VCoSi on AlAs(110)
functional: ML-r²SCAN
interface energy per unit area: 1.93 J/m2

Zr₃In–CdS(10-10) interface
functional: ML-r²SCAN
interface energy per unit area: -0.99 J/m2

RuB₂–InP(110) interface
functional: ML-r²SCAN
interface energy per unit area: 1.34 J/m2

NbO–O-terminated diamond(110) interface
functional: ML-r²SCAN
interface energy per unit area: -4.63 J/m2